Estimates, from a fitted model

Columns: ML-estimated bandgap [eV]; ML-estimated dielectric constant ε_∞; ML-estimated formation enthalpy [eV/atom]
O$_{28}$Se$_4$Sr$_5$V$_6$ 2.98 3.68 -2.32
Nb2Cr4O11 2.37 5.7 -2.57
SnK$_2$F$_6$ 7.39 1.99 -2.98
Cu$_3$PTe$_3$S 0.86 11.9 -0.15
EuNi$_2$RbBr$_2$O$_3$ 2.22 3.69 -1.90
YNaSe$_2$ 3.23 5.3 -1.95
SbSCl 2.27 7.5 -0.62
Ba(InTe2)2 1.52 7.3 -0.89
LuLiO$_2$ 6.21 3.40 -3.23
Au3WBr3O6 1.75 6.0 -0.67
Rb$_3$N 1.06 5.0 0.08
B$_{10}$Cs$_2$H$_2$O$_{17}$ 6.98 2.36 -2.51
ZnAg$_2$O$_2$ 1.76 6.2 -0.75
FeGa$_{2.85}$Al$_{0.15}$ (P4$_2$/mnm) 0.41 20.9 -0.22
Dy$_4$Ba$_3$As$_4$S$_{19}$ 2.38 5.7 -1.38
Pb$_2$Sn$_4$CdZnS$_8$ 1.53 10.2 -0.54